# Learned estimates of DFT results for materials that may not exist (not calculations)

ML-r2SCAN+rVV10 predicts that monolayer HfSe2 on Ir(110) has a unrelaxed work of separation of 1.63 J/m². ML-r2SCAN+rVV10 predicts that the ML GeS/NbN (100) interface has a unrelaxed work of separation of 1.68 J/m². ML-r2SCAN+rVV10 predicts that the ML PtS2/Cd (10-10) interface has a unrelaxed work of separation of 0.51 J/m². ML-r2SCAN+rVV10 predicts that the ML PtTe2/Zn (10-10) interface has a unrelaxed work of separation of 0.53 J/m². ML-r2SCAN+rVV10 predicts that the ML arsenene/Hf (10-10) interface has a unrelaxed work of separation of 5.26 J/m². ML-r2SCAN+rVV10 gives the ML WSSe (S side down)/ZrSiTe interface a unrelaxed work of separation of 0.28 J/m². ML-r2SCAN+rVV10 predicts that the ML GeS/Pt (111) interface has a unrelaxed work of separation of 2.30 J/m². ML-r2SCAN+rVV10 gives monolayer MoSSe (Se side down) on Mg(10-10) a unrelaxed work of separation of 0.53 J/m². ML-r2SCAN+rVV10 gives the ML MoS2/Mo (100) interface a unrelaxed work of separation of 2.69 J/m². ML-r2SCAN+rVV10 predicts that the ML WSi2N4/TaC (100) interface has a unrelaxed work of separation of 0.44 J/m². ML-r2SCAN+rVV10 gives the ML BiOI/In (001) interface a unrelaxed work of separation of 0.30 J/m². ML-r2SCAN+rVV10 gives the ML BiOCl/Mg (0001) interface a unrelaxed work of separation of 0.33 J/m². ML-r2SCAN+rVV10 gives the ML antimonene/Ga (010) interface a unrelaxed work of separation of 0.97 J/m². ML-r2SCAN+rVV10 gives monolayer BiOCl on VTe2 a unrelaxed work of separation of 0.22 J/m². ML-r2SCAN+rVV10 predicts that monolayer MoS2 on Ru(0001) has a unrelaxed work of separation of 1.71 J/m². ML-r2SCAN+rVV10 gives the ML PtSe2/Td-MoTe2 interface a unrelaxed work of separation of 0.28 J/m². ML-r2SCAN+rVV10 gives the ML GaTe/Sn (101) interface a unrelaxed work of separation of 0.30 J/m². ML-r2SCAN+rVV10 predicts that the ML BiOI/CoSi2 (111) interface has a unrelaxed work of separation of 0.28 J/m². ML-r2SCAN+rVV10 gives the ML MoS2/RuO2 (110) interface a unrelaxed work of separation of 0.41 J/m². ML-r2SCAN+rVV10 gives the ML WSe2/TaS2 interface a unrelaxed work of separation of 0.35 J/m². ML-r2SCAN+rVV10 gives monolayer GaTe on Ti(10-11) a unrelaxed work of separation of 3.16 J/m². ML-r2SCAN+rVV10 predicts that the ML PtS2/TaC (100) interface has a unrelaxed work of separation of 1.27 J/m². ML-r2SCAN+rVV10 gives the ML SnSe/Hf (0001) interface a unrelaxed work of separation of 4.06 J/m². ML-r2SCAN+rVV10 predicts that the ML SnS2/Td-MoTe2 interface has a unrelaxed work of separation of 0.24 J/m².